Learned estimates of DFT results.

Crystal	Theory	Remark	Electron injection barrier [eV]
interface between Nb<sub>2</sub>Se<sub>3</sub> and GaP(100)	ML-r2SCAN with HSE06 band edges	this method failed a lab check	1.3
Ti2Ga3 on F-terminated diamond(001)	ML-r2SCAN with HSE06 band edges	this method failed a lab check	0.8